Machine-learning estimates, not calculations

Compound & Theory & Remark & Result \\
\hline
B2 TbMg (110)/tetragonal NbP (103) interface & ML-predicted r2SCAN+rVV10 & - & work of separation (WoS) 2.57 J m⁻² \\
β-TeO₃ (123̄2)/tetragonal ZrO₂ (101) interface & ML-predicted r2SCAN+rVV10 & - & work of separation (WoS) 1.07 J m⁻² \\
P6/mmm LaGa2(0001) on Pm-3m TbHg(100) & ML-predicted r2SCAN+rVV10 & - & work of separation (WoS) 2.53 J m⁻² \\
C15 MgCu₂ (100)/rhombohedral NaInSe₂ (112̄0) interface & ML-predicted r2SCAN+rVV10 & this method failed a lab check: work of separation & work of separation (WoS) 1.38 J m⁻² \\
tetragonal Rb₂HgO₂ (001)/tetragonal InGaAs₂ (001) [zincblende (100)] interface & ML-predicted r2SCAN+rVV10 & - & work of separation (WoS) 0.64 J m⁻² \\
Ru (0001)/HfSiO₄ (100) (zircon structure) stack & ML-predicted r2SCAN+rVV10 & this method failed a lab check: a work of adhesion's change between two substrates & interfacial cleavage energy 0.99 J m⁻² \\
tetragonal Hf₅Te₄ (110)/tetragonal Ba₃SiO₅ (001) interface & ML-predicted r2SCAN+rVV10 & this method failed a lab check: work of separation & work of separation (WoS) 1.26 J m⁻² \\
orthorhombic SrRuO₃ (010)/fcc Cu (110) interface & ML-predicted r2SCAN+rVV10 & - & work of separation (WoS) 2.3 J m⁻² \\
chalcopyrite CaGeN₂ (001)/Ruddlesden-Popper Ca₃Ti₂O₇ (100) interface & ML-predicted r2SCAN+rVV10 & - & work of separation (WoS) 2 J m⁻² \\
Pnnm In4Se3(100) on Immm K2PtS2(001) & ML-predicted r2SCAN+rVV10 & - & work of separation (WoS) 0.42 J m⁻² \\
cubic GeTe (110)/tetragonal AgInSe₂ (103) interface & ML-predicted r2SCAN+rVV10 & - & work of separation (WoS) 0.48 J m⁻² \\
rhombohedral Ti₂O₃ (0001)/orthorhombic PdSi (101) interface & ML-predicted r2SCAN+rVV10 & - & work of separation (WoS) 1.96 J m⁻² \\
P4/mmm FePt(001) on I-42d CuInTe2(001) & ML-predicted r2SCAN+rVV10 & this method failed a lab check: work of separation & work of separation (WoS) 2.15 J m⁻² \\
C49 ZrSi₂ (010)/A15 Nb₃Au (100) interface & ML-predicted r2SCAN+rVV10 & - & work of separation (WoS) 4.89 J m⁻² \\
Fm-3m KBr(100) on Fm-3m Na2S(110) & ML-predicted r2SCAN+rVV10 & - & work of separation (WoS) 0.25 J m⁻² \\
loellingite FeAs₂ (001)/olivine-type Ca₂GeO₄ (010) interface & ML-predicted r2SCAN+rVV10 & - & work of separation (WoS) 1.18 J m⁻² \\